Surrogate-model predictions for materials that may not exist (not simulated directly)

crystal & functional & shortest interatomic distance across the interface [Å] \\
\hline
R3m BaTiO3(11-20) on Fd-3m Lu2Ti2O7(110) & ML-r²SCAN+rVV10 & 1.90 \\
trigonal GeO2(10-10)/LuN(100) interface & ML-r²SCAN+rVV10 & 1.90 \\
RuIn3(100)/Sr3Sn2O7(100) interface & ML-r²SCAN+rVV10 & 2.18 \\
ZrS(001)/ZnGa2O4(110) interface & ML-r²SCAN+rVV10 & 2.06 \\
AlN(10-10)/LaRu2(111) interface & ML-r²SCAN+rVV10 & 2.15 \\
Sc2O3(100)/TiO2(110) (P4_2/mnm) interface & ML-r²SCAN+rVV10 & 1.79 \\
Ta3Al2C(100)/SiS2(100) interface & ML-r²SCAN+rVV10 & 2.20 \\
Pnnm CuSe2(010) on I41md NbP(001), fit 3 & ML-r²SCAN+rVV10 & 2.52 \\
Sr2Ru3O10(10-1)/Ag(100) interface & ML-r²SCAN+rVV10 & 2.13 \\
ScAl3C3(0001)/PtO2(110) interface & ML-r²SCAN+rVV10 & 1.93 \\
Nb5Se4(110)/RuB2(110) interface & ML-r²SCAN+rVV10 & 2.20 \\
XeF4(10-2)/B6O(0001) interface & ML-r²SCAN+rVV10 & 1.41 \\
Ta3Al2C(100)/TaBO4(110) interface & ML-r²SCAN+rVV10 & 1.85 \\
TeO3(01-12)/Pd5B2(11-1) interface & ML-r²SCAN+rVV10 & 1.53 \\
AuSn(10-10)/KAs(001) interface & ML-r²SCAN+rVV10 & 2.70 \\
C2/m In2Ge2O7(010) on R3m InGaZnO4(11-20) & ML-r²SCAN+rVV10 & 1.96 \\
hexagonal Co(0001)/ZnWO4(010) interface & ML-r²SCAN+rVV10 & 2.05 \\
P4/nmm InBi(001) on R-3m NaInSe2(10-14) & ML-r²SCAN+rVV10 & 3.27 \\
LiPd(10-10)/W2C(101) interface & ML-r²SCAN+rVV10 & 2.06 \\
Na(111)/TiSi2(021) (Cmcm) interface & ML-r²SCAN+rVV10 & 2.83 \\
NbAs(001)/Cu2ZnSnSe4(100) interface & ML-r²SCAN+rVV10 & 2.53 \\
CaPtO3(110)/AgAlS2(101) interface & ML-r²SCAN+rVV10 & 1.73 \\
Fm-3m BaS(100) on I4/mmm TiAl3(101) & ML-r²SCAN+rVV10 & 2.38 \\
P63/mmc Ti(0001) on I4/mcm AgAuF4(110) & ML-r²SCAN+rVV10 & 1.92 \\